Estimated by a model fitted to DFT

Crystal  Method  Remark  Interface separation energy [J m⁻²]
ferroelectric orthorhombic ZrO2(110) deposited on In2O3(110)  estimated r2SCAN+rVV10  -  2.98
NbSi2(10-11) deposited on V3Si(100)  estimated r2SCAN+rVV10  -  4.32
I4/mmm NbGa3(001) on P63/mcm Nb5N6(0001)  estimated r2SCAN+rVV10  -  2.2
ZnSe2(110) deposited on SiC(110) [F-43m]  estimated r2SCAN+rVV10  -  1.92
Sb2Te3(0001) deposited on LaInO3(110)  estimated r2SCAN+rVV10  -  0.33
Nb(100) deposited on Pd(111)  estimated r2SCAN+rVV10  -  4.79
FePt(101) deposited on Sb2Se3(100)  estimated r2SCAN+rVV10  this method failed a lab check: work of separation  1.69
I4/mmm Pa(110) on I-42d AgAlS2(101)  estimated r2SCAN+rVV10  this method failed a lab check: work of separation  2.31
Pnma ZrGe(110) on Cmcm ZrSi2(021)  estimated r2SCAN+rVV10  -  2.42
MnAl(201) deposited on ZrTe(10-11)  estimated r2SCAN+rVV10  -  2.37
Ti2O(10-10) deposited on Co2MnSi(211)  estimated r2SCAN+rVV10  -  4.3
P63/mmc Zr(10-10) on P-3m1 Hf2N2S(0001)  estimated r2SCAN+rVV10  this method failed a lab check: work of separation  2.93
Na(100) deposited on Cu2HgSiSe4(010)  estimated r2SCAN+rVV10  this method failed a lab check: work of separation  0.84
Mo2C(010) deposited on HfMo2(111)  estimated r2SCAN+rVV10  -  5.34
Hf(10-10) deposited on FePt(101)  estimated r2SCAN+rVV10  -  4.37
Co2FeSi(110) deposited on Ca3WO6(010)  estimated r2SCAN+rVV10  this method failed a lab check: work of separation  1.86